# Properties predicted by machine learning for known or invented materials (not simulated directly)

compound; space group; method; spin-splitting coefficient α_CB [eV Å]
Sr2Ag2TeSF2; P4mm; ML-r2SCAN with spin–orbit coupling; 0.1086
orthorhombic NbF5; Pnma; ML-r2SCAN with spin–orbit coupling; 0.0000